1. triclinic Pd₁₀SnNb₃Ta₃Y₃ (P1): ML-r²SCAN modulus of elasticity in shear 49 GPa
2. BaMg2N2 (P-3m1): ML-r2SCAN+rVV10 modulus of elasticity in shear 63 GPa
3. cubic PtPdSr₂ (Fm3̄m): ML-r²SCAN modulus of elasticity in shear 23 GPa
4. monoclinic AlGaZnSe₄ (C2/m): ML-r²SCAN modulus of elasticity in shear 25 GPa
5. tetragonal CoScHf (I4mm): ML-r²SCAN modulus of elasticity in shear 58 GPa
6. monoclinic Hf₇PbO₁₅ (P2₁): ML-r²SCAN modulus of elasticity in shear 86 GPa
7. rhombohedral Bi₈Hf₃Al (R3̄m): ML-r2SCAN+rVV10 modulus of elasticity in shear 17 GPa
8. TiMo6Se6Te2 (R-3): ML-r²SCAN modulus of elasticity in shear 32 GPa
9. garnet-type Sc₂Ca₃Ge₃O₁₂: ML-r2SCAN+U modulus of elasticity in shear 71 GPa
10. Co4FeTiO6 (P1): ML-r2SCAN+U modulus of elasticity in shear 54 GPa
11. monoclinic Rb₂Cs₄TeO₂ (P2₁/c): ML-r2SCAN+rVV10 modulus of elasticity in shear 6 GPa
12. monoclinic PtIr₂La₆ (C2/m): ML-r²SCAN modulus of elasticity in shear 13 GPa
13. trigonal Mn₃MgSb₈Si₂Br₁₆ (P3m1): ML-r2SCAN+rVV10 modulus of elasticity in shear 8 GPa
14. monoclinic Tl₂S₅ (C2/m): ML-r2SCAN+rVV10 modulus of elasticity in shear 9 GPa
15. CuAlO3 (C2/m): ML-r²SCAN modulus of elasticity in shear 64 GPa
16. hexagonal PtNiSr (P6₃/mmc): ML-r²SCAN modulus of elasticity in shear 37 GPa